crystal & symmetry & system & method & result \\
\hline
Li2InSn2RhO8 & P-1 & - & ML-evGW0 & predicted bandgap energy 3.50 eV \\
monoclinic ZnCu₂GeS₄(101̄) surface & C2/c, No. 15 & - & ML-r2SCAN meta-GGA & ionisation energy 5.30 eV \\
monoclinic GeAs₂Te₄ & Cm, No. 8 & As/Ge site exchange, charge: 0 & ML-r2SCAN+rVV10 & defect formation energy E_form of a closely spaced antisite pair -0.04 eV \\
tetragonal CaK₂I₂Cl₂ & I4/mmm, No. 139 & - & ML-r2SCAN+rVV10 & electron effective mass m* 0.43 m0 \\